Surrogate-model predictions

| Formula | Theory | Remark | W<sub>sep</sub> [J/m^2] |
|---|---|---|---|
| Fm-3m Co2MnGe(110) on Pm-3m SrTiO3(110) | ML-estimated r2SCAN+rVV10 | this method failed a lab check: work of separation | 1.5 |
| Pm-3m Ni3Ge(111) on F-43m AlSb(111)A | ML-estimated r2SCAN+rVV10 | this method failed a lab check: work of separation | 1.9 |
| K<sub>2</sub>Se (111) (Fm-3m)/GaN (10-10) (P6<sub>3</sub>mc) interface | ML-estimated r2SCAN+rVV10 | - | 0.7 |
| CaAg (010) (Cmcm)/TaN (100) (Fm-3m) interface | ML-estimated r2SCAN+rVV10 | - | 1.2 |
| YCrO<sub>3</sub> (001) (Pnma)/OsAs<sub>2</sub> (010) (Pnnm) interface | ML-estimated r2SCAN+rVV10 | - | 1.6 |
| HgI<sub>2</sub> (001) (P4<sub>2</sub>/nmc)/AlO<sub>2</sub>H (100) (Pnma) interface | ML-estimated r2SCAN+rVV10 | - | 0.3 |
| AgLaOS (001) (P4/nmm)/ThNiSn (100) (F-43m) interface | ML-estimated r2SCAN+rVV10 | - | 1.9 |
| P63/m Ti3Se4(10-10) on P41212 SiO2(100) | ML-estimated r2SCAN+rVV10 | this method failed a lab check: work of separation | 1.7 |
| FeAl<sub>6</sub> (111) (Cmcm)/Zn (0001) (P6<sub>3</sub>/mmc) interface | ML-estimated r2SCAN+rVV10 | - | 1.5 |
| Fm-3m SrF2(111) on Cmcm CaSO4(100) | ML-estimated r2SCAN+rVV10 | - | 0.5 |
| R3m MoS2(0001) on P4/nmm Ba2OTe(001) | ML-estimated r2SCAN+rVV10 | - | 0.4 |
| AgAlO<sub>2</sub> (10-10) (P6<sub>3</sub>/mmc)/LaOBr (001) (P4/nmm) interface | ML-estimated r2SCAN+rVV10 | - | 0.3 |
| Sc(0001) on ZrSiO4(100) (zircon structure) | ML-estimated r2SCAN+rVV10 | this method failed a lab check: a work of adhesion's change between two substrates | 2 |
| P6/mmm MgB2(0001) on I4/mcm Co2B(110) | ML-estimated r2SCAN+rVV10 | - | 5.3 |
| P31c Ge3N4(10-10) on F-43m InAs(110) | ML-estimated r2SCAN+rVV10 | - | 1.2 |
| NbPd<sub>3</sub> (101) (I4/mmm)/Nd<sub>2</sub>O<sub>3</sub> (01-11) (P-3m1) interface | ML-estimated r2SCAN+rVV10 | this method failed a lab check: work of separation | 2.2 |
| Ag (111) (Fm-3m)/LaPt<sub>2</sub> (111) (Fd-3m) interface | ML-estimated r2SCAN+rVV10 | - | 2.4 |
| RuO<sub>2</sub> (110) (P4<sub>2</sub>/mnm)/BeSe (110) (F-43m) interface | ML-estimated r2SCAN+rVV10 | this method failed a lab check: work of separation | 1.2 |
| NiAl(110) on SnO2(110) (rutile structure) | ML-estimated r2SCAN+rVV10 | this method failed a lab check: a work of adhesion's change between two substrates | 1.8 |
| Au (111) (Fm-3m)/Hf (0001) (P6<sub>3</sub>/mmc) interface | ML-estimated r2SCAN+rVV10 | - | 3.9 |
| BeAl<sub>2</sub>O<sub>4</sub> (100) (Pnma)/Sr<sub>2</sub>Sn (101) (Pnma) interface | ML-estimated r2SCAN+rVV10 | - | 2.5 |
| Co<sub>2</sub>FeGa (100) (Fm-3m)/La<sub>2</sub>O<sub>2</sub>S (01-11) (P-3m1) interface | ML-estimated r2SCAN+rVV10 | this method failed a lab check: work of separation | 1.5 |
| VB<sub>2</sub> (10-12) (P6/mmm)/HfO<sub>2</sub> (11-1) (P2<sub>1</sub>/c) interface | ML-estimated r2SCAN+rVV10 | this method failed a lab check: work of separation | 1.9 |
| Hf<sub>5</sub>Si<sub>3</sub> (10-10) (P6<sub>3</sub>/mcm)/ZrIr<sub>3</sub> (100) (Pm-3m) interface | ML-estimated r2SCAN+rVV10 | - | 5.6 |
| Si<sub>3</sub>Ge (210) (P-4m2) [diamond structure (310)]/BeAl<sub>2</sub>O<sub>4</sub> (100) (Pnma) interface | ML-estimated r2SCAN+rVV10 | - | 1.8 |
| PtTe<sub>2</sub> (0001) (P-3m1)/Ba<sub>2</sub>HfS<sub>4</sub> (110) (I4/mmm) interface | ML-estimated r2SCAN+rVV10 | this method failed a lab check: work of separation | 0.3 |
| ThN (111) (Fm-3m)/TiSe<sub>2</sub> (0001) (P-3m1) interface | ML-estimated r2SCAN+rVV10 | - | 2.9 |
| NiAl (110) in contact with Ta-terminated TaN (0001) (ε-TaN structure) | ML-estimated r2SCAN+rVV10 | this method has passed no lab check, and failed one on pairs that react | 5 |
| Fd-3m Bi2Ru2O7(111) on P63/mmc Zn(0001) | ML-estimated r2SCAN+rVV10 | - | 1.5 |
| Nb (110) in contact with TaN (110) (rock salt structure) | ML-estimated r2SCAN+rVV10 | this method has passed no lab check, and failed one on pairs that react | 4.2 |
| Mg (0001) in contact with VC (110) (rock salt type) | ML-estimated r2SCAN+rVV10 | this method has passed no lab check, and failed one on pairs that react | 3.2 |
| Al (001) in contact with KMgF<sub>3</sub> (110) (cubic perovskite type) | ML-estimated r2SCAN+rVV10 | this method failed a lab check: a work of adhesion's change between two substrates | 0.6 |